Estimates, from a fitted model

# ML-estimated high-frequency dielectric constant; ML-estimated band gap energy [electron volts]; ML-estimated elastic modulus [GPa]; ML-estimated mean atomic volume [Å³]
Na2O13Ru2Si4 is 3.4 2.01 138 11.01
Al0.99Ga0.01Sb is 10 1.66 75 29.0
Gd2Dy2CuRu2O11 is 6.3 1.13 172 12.30
CBr is 3.6 3.58 16.2 21.3
EuBe2Sb2 is 12 0.59 82 22.7
Rb2InFe2F9 is 2.1 3.88 58 15.49
Na3LaSmCl9 is 2.9 6.11 28.4 26.3
Sr3Al6ZnTeSe12 is 5.2 3.31 52 26.3
Ag2InGaO4 [P-3m1] is 4.9 2.25 108 13.40
AlGa2N3 [P6_3mc] is 4.7 4.12 292 11.13
OTe is 7.5 2.18 58 18.92
SnAs2S6 is 7.0 2.08 32.5 23.7
TeCd2P2 is 10 1.25 58 25.8
C7O5 [P21/c] is 3.0 3.15 15.2 12.91
Mg10Sb2Te11Se2 is 7.9 1.41 44.0 29.1
CaY2S4 [I4/mmm] is 5.6 2.95 81 23.5
WI is 9 1.22 39.0 27.3
ICl5 [C2/m] is 4.1 2.70 13.8 29.8
SiB2O5 is 2.5 8.78 165 10.45
CsC3 is 2.7 4.15 22.7 24.5
Dy0.6Pr1.4CuO4 [I4/mmm] is 6.0 1.57 183 13.07
Cs7Hg2Cl11 is 2.7 4.24 13.4 35.8
Cs9Bi4Br21 is 3.7 2.67 15.8 39.3
LiAl3F10 is 1.9 11.94 122 10.75
KNbGeO5 is 3.6 3.73 111 14.65
Eu6Y7BiO18 is 4.3 2.35 152 15.26
Fe2.92V0.06O4 is 6.6 1.38 169 10.21
FeI3 is 6.0 2.65 20.1 35.6
BaLi2Cr2O8 is 3.8 2.43 60 13.43
Sc2Tl2Mn3Ag6Te10 is 10 0.81 38.5 27.7
Mg0.96Fe0.04O is 3.0 5.01 289 9.39
Te0.95Be0.05 is 24 0.41 35.9 33.8